Mg$_{0.42}$Cr$_2$Pd$_{0.58}$O$_4$ (Fd-3m), ML-estimated bulk modulus: 165 GPa (RT)
AlC3O3 (P21/c), ML-estimated bulk modulus: 55 GPa (RT)
Cr$_4$MgO$_6$, ML-estimated bulk modulus: 176 GPa (RT)
Al$_9$Ga$_4$Mn$_3$NiY, ML-estimated bulk modulus: 104 GPa (RT)
LiTi2FeO6, ML-estimated bulk modulus: 163 GPa (RT)
Sr0.05Eu0.95, ML-estimated bulk modulus: 17.1 GPa (RT)
K5MgZn6Cd3F25, ML-estimated bulk modulus: 52 GPa (RT)